{"formula": "C22H30N4O12Zn3", "sg": "P-1", "xc": "ML-r²SCAN+rVV10", "hole mass [m_e]": 11.9}
{"formula": "Rb4Na3LiGe4O12", "sg": "Pna21", "xc": "ML-r2SCAN", "hole mass [m_e]": 19.1}
{"formula": "NbP4S10Br5", "sg": "P-1", "xc": "ML-r²SCAN+rVV10", "hole mass [m_e]": 4.7}
{"formula": "LuY3Ti4O14", "sg": "R-3m", "xc": "ML-r2SCAN", "hole mass [m_e]": 1.59}